# Surrogate-model predictions for materials that may not exist

Fd-3m MgRh2O4(111) on R-3 ScCl3(0001) was studied in ML-r2SCAN+rVV10 (remark: this method failed a lab check), where its separation work equals 0.70 J m⁻². Within ML-DFT (r2SCAN), NbAsO4 (space group Pc) is found to have a mh* of 2.65 m_e. Within ML-DFT (r2SCAN), Ca3Sc2TiZn3Pt2 (space group I-4m2, no. 119) (remark: without LO-TO splitting) is found to have a top zone-centre optical mode of 264 cm^-1. Within ML-r2SCAN and r2SCAN+rVV10, lithium terbium zinc telluride (LiTbZnTe3) (space group Cmcm, no. 63) is found to have a total (electronic + ionic) dielectric constant of 15.0.